According to ML-r2SCAN meta-GGA, the tantalum nickel arsenide Ta3Ni4As4 (Pm, No. 6) has a ρ of 11 g/cm^3.
At the ML-r2SCAN meta-GGA level, CsSrPaP2O9 (R-3, No. 148) shows a ρ of 4.5 g/cm^3.
According to ML-r²SCAN+U, Ni3Ge3Bi12O25 (P4mm, No. 99) has a ρ of 8.3 g/cm^3.
According to ML-r2SCAN meta-GGA, Li4PdP2S8 (P-1, No. 2) has a ρ of 2.5 g/cm^3.